## In3Pd2K in Cmcm, (130) facet
an ML model of the study of adsorption in HSE06 (starting from r2SCAN's structures) results
S adsorption energy (HSE06): -1.23 eV

## Ti5N2 in C2/c, (31-1) facet
ML-r2SCAN+rVV10 results
vacuum work function: 3.52 eV